Machine-learning estimates, not calculations

Crystal & Functional & Remark & Work of separation W_sep [J m⁻²] \\
\hline
tetragonal Sr4As2O (001) on top of K2NiF4-type Ba2ZrS4 (001) & ML-predicted r2SCAN+rVV10 & - & 1.1 \\
face-centered cubic Pd (100) on top of cubic NdB6 (111) & ML-predicted r2SCAN+rVV10 & - & 3.1 \\
hexagonal LaCu2 (10-10) on top of cubic Mg2Si (110) & ML-predicted r2SCAN+rVV10 & this method failed a lab check: work of separation & 2.3 \\
orthorhombic BaPd (010) on top of trigonal TiTe2 (0001) & ML-predicted r2SCAN+rVV10 & - & 1.1 \\
NiAs-type RhTe (10-10) on top of tetragonal LaOBr (001) & ML-predicted r2SCAN+rVV10 & this method failed a lab check: work of separation & 0.2 \\
interface between Pb (001) and Ta2B (101) & ML-predicted r2SCAN+rVV10 & this method has passed no lab check, and failed one on pairs that react & 2.2 \\
orthorhombic ScSi (010) on top of cubic ZrRu (111) & ML-predicted r2SCAN+rVV10 & - & 3.7 \\
cubic Laves phase MgCu2 (110) on top of hexagonal Cr2AlC (10-10) & ML-predicted r2SCAN+rVV10 & - & 2.5 \\
Fm-3m PbS(100) on Pnnm RuAs2(010) & ML-predicted r2SCAN+rVV10 & - & 0.8 \\
cubic BaNbO3 (100) on top of tetragonal BaCu2O2 (001) & ML-predicted r2SCAN+rVV10 & this method failed a lab check: work of separation & 2.5 \\
orthorhombic PtGe2 (110) on top of monoclinic As2Se3 (010) & ML-predicted r2SCAN+rVV10 & this method failed a lab check: work of separation & 0.4 \\
cubic InSb (110) on top of tetragonal Cu2S (101) & ML-predicted r2SCAN+rVV10 & - & 0.6 \\
hexagonal NiSb (10-10) on top of B1 TbTe (100) & ML-predicted r2SCAN+rVV10 & - & 1.1 \\
hexagonal VB2 (10-12) on top of orthorhombic TiGe2 (010) & ML-predicted r2SCAN+rVV10 & - & 3.1 \\
Fm-3m NaBr(110) on P21/m TiS3(10-1) & ML-predicted r2SCAN+rVV10 & - & 0.3 \\
P4/mbm Mo3B2(100) on P63/mmc Hf(0001) & ML-predicted r2SCAN+rVV10 & - & 4.9 \\
orthorhombic PdSi (101) on top of orthorhombic PdSe2 (001) & ML-predicted r2SCAN+rVV10 & this method failed a lab check: work of separation & 0.9 \\
I4/mmm In(001) on R-3m CdCl2(0001) & ML-predicted r2SCAN+rVV10 & this method failed a lab check: work of separation & 0.2 \\
hexagonal Zr5Al3C (10-10) on top of NaCl-type KH (110) & ML-predicted r2SCAN+rVV10 & this method failed a lab check: work of separation & 1 \\
rhombohedral ZnPdF6 (01-12) on top of trirutile-type Bi2MgO6 (101) & ML-predicted r2SCAN+rVV10 & - & 0.8 \\
cubic LuPd (111) on top of hexagonal NbSe2 (0001) & ML-predicted r2SCAN+rVV10 & - & 2.3 \\
Cu3Au-type HfIr3 (110) on top of cubic GaAs (110) & ML-predicted r2SCAN+rVV10 & this method failed a lab check: work of separation & 3.5 \\
Pm-3m FeCo(110) on Pnma Sr3GeO(100) & ML-predicted r2SCAN+rVV10 & this method failed a lab check: work of separation & 1.3 \\
hexagonal MgB2 (10-10) on top of CrB-type TaB (111) & ML-predicted r2SCAN+rVV10 & - & 4.7 \\